Calculated results with some random noise added

The F_O-Y_Hf pair in monoclinic HfO2 was studied in approximate HSE06, where its 0/-1 transition level relative to the CBM (downward) equals 0.07 eV.